# Properties predicted by machine learning for materials that may not exist

Crystal & Symmetry & Method & Result \\
\hline
lithium lanthanum chromium oxide (LiLaCr$_2$O$_6$) & Pmn2$_1$, orthorhombic & ML-r²SCAN+U & ρ 5.62 g/cm³ \\
La4CaAg2 & P21/m & ML-r²SCAN & ρ·λ 32.3 ×10⁻¹⁶ Ω m² \\
Ca3CdSe4 & P-43m & ML-r²SCAN+rVV10 and r²SCAN & polaron binding energy E$_p$ (holes) 89 meV \\
O$_{23}$Se$_4$Sr$_{11}$ & P1, triclinic & ML-r²SCAN+SOC & r²SCAN energy gap with spin-orbit interaction 2.88 eV \\
barium nickel gallium germanide (Ba$_2$Ni$_4$Ga$_3$Ge) & P$\bar{4}$m2, tetragonal & ML-r²SCAN & worst-axis resistivity scaling figure of merit ρ$_0$ × λ 42.9 ×10⁻¹⁶ Ω m² \\
As$_3$Au$_2$Ge$_{10}$Si$_{20}$ & P$\bar{3}$m1, trigonal & ML-r²SCAN+rVV10 shifted to the HSE06 gap & α$_{dir}$(589 nm) 7.8 per μm \\
Cu-Au-Rh compound Cu$_3$Au$_4$Rh & I4/mmm, tetragonal & ML-r²SCAN & N(E$_F$) with SOC 0.420 per eV per atom \\
NaYS$_2$ (sodium yttrium sulfide) & R$\bar{3}$m, rhombohedral & ML-r²SCAN & phonon free energy at 50 K 34.3 meV per atom \\
C13H15NO3 & P-1 & ML-r²SCAN+rVV10 shifted to the HSE06 gap & birefringence Δn at 589 nm 0.39 \\
Rh-Zn-Ga compound Rh$_3$Zn$_2$Ga$_2$ & R$\bar{3}$m, rhombohedral & ML-r²SCAN & stiffness matrix element C$_{12}$ 139 GPa \\
zinc chromium selenide (ZnCrSe$_2$) & Pmm2, orthorhombic & ML-r²SCAN+rVV10 & maximum plasma frequency 2.38 eV \\
CoNiBeSi & R-3m & ML-r²SCAN & stiffness matrix element C$_{11}$ 376 GPa \\